According to ML-DFT (r2SCAN), K2CuVSe4 in Fddd (temperature: 300) has an isotope-pure κph at T = 300 K, averaged over directions (BTE, r2SCAN) of 0.72 W/m-K.

According to ML-DFT (r2SCAN), ZnH2 in P42/mnm (at 300 K) has a κL (isotopically pure) of 9.9 W/m-K.

According to ML-DFT (r2SCAN), monoclinic B1 Cs2 In1 Te5 in Pc, monoclinic (temperature: 300) has an isotope-pure κph at T = 300 K, averaged over directions (BTE, r2SCAN) of 0.240 W/m-K.

At the ML-DFT (r2SCAN) level, rhombohedral Ba3 O6 Rh1 Sr1 in R-3c, rhombohedral (at 300 K) shows a κL (isotopically pure) of 3.8 W/m-K.

According to ML-DFT (r2SCAN), SrGaS3 in Cmmm (temperature: 300) has an isotope-pure κph at T = 300 K, averaged over directions (BTE, r2SCAN) of 1.99 W/m-K.

According to ML-r2SCAN+U, orthorhombic Mg1 Ni1 O6 Pd2 in Cmmm, orthorhombic (at 300 K) has a κL (isotopically pure) of 27.6 W/m-K.

According to ML-DFT (r2SCAN), orthorhombic Bi1 O9 Ta3 in Pnma, orthorhombic (at 300 K) has a κL (isotopically pure) of 2.83 W/m-K.

At the ML-r2SCAN+U level, monoclinic Mn3 O16 S1 Sn1 W3 in P2/c, monoclinic (at 300 K) shows a κL (isotopically pure) of 3.5 W/m-K.

According to ML-r2SCAN+rVV10, monoclinic S6 Sb2 Te1 in C2, monoclinic (at 300 K) has a κL (isotopically pure) of 1.58 W/m-K.

At the ML-DFT (r2SCAN) level, BaYZr2O5N in P1 (at 300 K) shows a κL (isotopically pure) of 2.59 W/m-K.

According to ML-DFT (r2SCAN), tetragonal Hg2 S16 Si7 in I-42m, tetragonal (temperature: 300) has an isotope-pure κph at T = 300 K, averaged over directions (BTE, r2SCAN) of 0.90 W/m-K.

At the ML-DFT (r2SCAN) level, tetragonal Gd1 Na1 O2 in P-4m2, tetragonal (at 300 K) shows a κL (isotopically pure) of 12.0 W/m-K.